Estimates for ideal, clean interfaces

{"compound": "cubic FeCo(110)/cubic KMgF₃(100) stack", "method": "ML-r²SCAN+rVV10", "remark": "this method failed a lab check: work of separation", "W_sep [J/m2]": 0.64}
{"compound": "Pm-3m TmIn3(100) on P63mc GaN(10-10)", "method": "ML-r²SCAN+rVV10", "remark": "this method failed a lab check: work of separation", "W_sep [J/m2]": 1.95}
{"compound": "Ce(001) on YB6(111) (calcium hexaboride structure)", "method": "ML-r²SCAN+rVV10", "remark": "this method has passed no lab check, and failed one on pairs that react", "W_sep [J/m2]": 2.36}
{"compound": "CsCl-type NdCd(110)/cubic GaP(110) stack", "method": "ML-r²SCAN+rVV10", "remark": "this method failed a lab check: work of separation", "W_sep [J/m2]": 2.04}
{"compound": "Fm-3m NbN(100) on I4/mmm Sr4P2O(001)", "method": "ML-r²SCAN+rVV10", "remark": "this method failed a lab check: work of separation", "W_sep [J/m2]": 0.88}
{"compound": "Ibam Ti6Ge5(010) on P63/mmc Zr(10-10)", "method": "ML-r²SCAN+rVV10", "W_sep [J/m2]": 3.6}
{"compound": "cubic C(111)/rhombohedral CaCO₃(0001) stack", "method": "ML-r²SCAN+rVV10", "W_sep [J/m2]": 0.46}
{"compound": "P63/mmc Mo2GaC(0001) on Cmcm Ta3N5(001)", "method": "ML-r²SCAN+rVV10", "remark": "this method failed a lab check: work of separation", "W_sep [J/m2]": 3.72}
{"compound": "C15 ScNi₂(111)/tetragonal HfH₂(112) stack", "method": "ML-r²SCAN+rVV10", "W_sep [J/m2]": 3.19}
{"compound": "tetragonal Nb₄N₅(100)/hexagonal Be(101̄0) stack", "method": "ML-r²SCAN+rVV10", "W_sep [J/m2]": 3.09}
{"compound": "Im-3m Cr(111) on R-3m Ca2AsI(0001)", "method": "ML-r²SCAN+rVV10", "remark": "this method failed a lab check: work of separation", "W_sep [J/m2]": 0.46}
{"compound": "cubic CuI(100)/trigonal MgCl₂(0001) stack", "method": "ML-r²SCAN+rVV10", "W_sep [J/m2]": 0.16}
{"compound": "rhombohedral CsICl₂(123̄2)/tetragonal AgGaSe₂(110) stack", "method": "ML-r²SCAN+rVV10", "W_sep [J/m2]": 0.25}
{"compound": "rhombohedral Ni₃C(011̄2)/hexagonal PtSn(101̄0) stack", "method": "ML-r²SCAN+rVV10", "W_sep [J/m2]": 2.98}
{"compound": "fcc Pd(111)/hexagonal TiB₂(0001) stack", "method": "ML-r²SCAN+rVV10", "W_sep [J/m2]": 5.95}
{"compound": "tetragonal Ca₄As₂O(001)/sillenite Bi₁₂SiO₂₀(100) stack", "method": "ML-r²SCAN+rVV10", "W_sep [J/m2]": 1.43}
{"compound": "orthorhombic PdP₂O₆(010)/monoclinic As₂Se₃(010) stack", "method": "ML-r²SCAN+rVV10", "W_sep [J/m2]": 0.34}
{"compound": "hexagonal Hf(101̄1)/cubic NiMnSb(110) stack", "method": "ML-r²SCAN+rVV10", "W_sep [J/m2]": 3.3}
{"compound": "hexagonal NbN(101̄1)/orthorhombic IrSi(010) stack", "method": "ML-r²SCAN+rVV10", "W_sep [J/m2]": 3.86}
{"compound": "hexagonal WB₂(0001)/TiSi2-type RuAl₂(001) stack", "method": "ML-r²SCAN+rVV10", "remark": "this method failed a lab check: work of separation", "W_sep [J/m2]": 4.58}
{"compound": "hexagonal Ti(0001)/rhombohedral NaTmS₂(0001) stack", "method": "ML-r²SCAN+rVV10", "remark": "this method failed a lab check: work of separation", "W_sep [J/m2]": 1.36}
{"compound": "fcc Pd(100)/tetragonal K₂PtCl₄(001) stack", "method": "ML-r²SCAN+rVV10", "remark": "this method failed a lab check: work of separation", "W_sep [J/m2]": 0.28}
{"compound": "α-V₂C(110)/tetragonal ZrSiS(001) stack", "method": "ML-r²SCAN+rVV10", "W_sep [J/m2]": 2.57}
{"compound": "P21/m TaSe3(10-1) on Pbcn Mo2C(101)", "method": "ML-r²SCAN+rVV10", "W_sep [J/m2]": 2.15}
{"compound": "bcc Ta(100)/orthorhombic CrB(010) stack", "method": "ML-r²SCAN+rVV10", "W_sep [J/m2]": 5.28}
{"compound": "tetragonal TiAl(110)/cubic LaZn(110) stack", "method": "ML-r²SCAN+rVV10", "W_sep [J/m2]": 2.19}
{"compound": "hexagonal Hf₃Al₃C₅(0001)/tetragonal SnF₄(001) stack", "method": "ML-r²SCAN+rVV10", "remark": "this method failed a lab check: work of separation", "W_sep [J/m2]": 3.81}
{"compound": "R-3m MoB2(10-11) on Im-3m W(110)", "method": "ML-r²SCAN+rVV10", "W_sep [J/m2]": 6.5}
{"compound": "Pnma SrIn2O4(001) on I4/mmm Bi2O2Te(101)", "method": "ML-r²SCAN+rVV10", "W_sep [J/m2]": 0.76}
{"compound": "CsCl-type TbZn(110)/orthorhombic Pd₃Te₂(110) stack", "method": "ML-r²SCAN+rVV10", "W_sep [J/m2]": 2.74}
{"compound": "cubic SrPd₂(100)/orthorhombic Sr₂Nb₂O₇(010) stack", "method": "ML-r²SCAN+rVV10", "remark": "this method failed a lab check: work of separation", "W_sep [J/m2]": 1}
{"compound": "cubic VH₂(110)/β-W(110) stack", "method": "ML-r²SCAN+rVV10", "W_sep [J/m2]": 4.68}